Task: estimate the ML-HSE06 result for NbCuTe3 [C2/m].
Answer: estimated VBM–CBM gap 0.00 eV

Task: estimate the ML-HSE06 result for KCuBr4 [C2/c].
Answer: estimated VBM–CBM gap 1.29 eV

Q: What does ML-HSE06 give for La3CNS [P3m1]?
A: The estimated VBM–CBM gap is 0.49 eV.

Task: estimate the ML-HSE06 result for C13H12Br2N4OZn [P-1].
Answer: estimated VBM–CBM gap 3.27 eV

Task: estimate the ML-HSE06 result for AlInBi2Se2 [P1].
Answer: estimated VBM–CBM gap 0.65 eV

Task: estimate the ML-HSE06 result for SrLaMnPtO6 [P1].
Answer: estimated VBM–CBM gap 1.33 eV

Q: What does ML-HSE06 give for Ba3PtS2 [Immm]?
A: The estimated VBM–CBM gap is 2.81 eV.

Task: estimate the ML-HSE06 result for Ni(BC4N4)2·2H2O [I-42d].
Answer: estimated VBM–CBM gap 5.04 eV

Task: estimate the ML-HSE06 result for Sr2(CN2)F2 [Cmce].
Answer: estimated VBM–CBM gap 5.07 eV

Task: estimate the ML model of an optimally tuned hybrid result for NdHCl2 [P63/mmc] (remark: 4f levels left out).
Answer: estimated VBM–CBM gap 6.67 eV

Q: What does ML-DD-r²SCANH with spin-orbit coupling give for Na2PtS3 [C2/m]?
A: The estimated VBM–CBM gap is 2.30 eV.

Q: What does ML-DD-r²SCANH with spin-orbit coupling give for boron arsenate [I41md]?
A: The estimated VBM–CBM gap is 4.38 eV.

Task: estimate the ML-HSE06 result for K3BiSe3 [Cmce].
Answer: estimated VBM–CBM gap 2.54 eV

Task: estimate the ML-HSE06 result for Ge2Te2Sb [Cmc21].
Answer: estimated VBM–CBM gap 0.00 eV

Q: What does ML-HSE06 give for LiCa4AlSiO8 [P212121]?
A: The estimated VBM–CBM gap is 6.25 eV.

Task: estimate the ML-HSE06 result for Bi12TeO20 [I23].
Answer: estimated VBM–CBM gap 2.71 eV